Estimated by a model fitted to DFT

## I4/mmm In (001) covered by P6/mmm YCu5 (0001)
surrogate r2SCAN+rVV10 results
interfacial work of separation: 2.27 J/m^2

## I4_1md NbAs (103) covered by Fm-3m HfC (100)
surrogate r2SCAN+rVV10 results
interfacial work of separation: 1.55 J/m^2

## P4_2/mnm RuO2 (100) covered by P6/mmm ThNi2 (0001)
surrogate r2SCAN+rVV10 results
interfacial work of separation: 4.74 J/m^2

## Im-3m W(110) on Fd-3m NdMg2(110)
surrogate r2SCAN+rVV10 results
interfacial work of separation: 3.08 J/m^2

## P-3m1 Ni2In3 (01-11) covered by Im-3m Nb (100)
surrogate r2SCAN+rVV10 results
interfacial work of separation: 3.05 J/m^2

## Pnma SrRuO3 (100) covered by Fm-3m Ag (110)
surrogate r2SCAN+rVV10 results
interfacial work of separation: 1.39 J/m^2

## Pmc2_1 AlInN2 (100) [wurtzite (11-20)] covered by P6/mmm TiB2 (0001)
surrogate r2SCAN+rVV10 results
remark: this method failed a lab check: work of separation
interfacial work of separation: 4.11 J/m^2

## Fm-3m Ac (111) covered by Fm-3m TiC (100)
surrogate r2SCAN+rVV10 results
interfacial work of separation: 2.14 J/m^2

## P6_3mc CdSe (0001)B covered by Im-3m Mo (111)
surrogate r2SCAN+rVV10 results
remark: this method failed a lab check: work of separation
interfacial work of separation: 2.6 J/m^2

## Pm-3m TbMg(100) on Pm-3n Nb3Au(100)
surrogate r2SCAN+rVV10 results
interfacial work of separation: 3.4 J/m^2

## P-43m Cu3VSe4 (110) covered by Fm-3m NbC (100)
surrogate r2SCAN+rVV10 results
remark: this method failed a lab check: work of separation
interfacial work of separation: 1.01 J/m^2

## Fm-3m VN(100) on Pm-3m RuAl(110)
surrogate r2SCAN+rVV10 results
interfacial work of separation: 2.89 J/m^2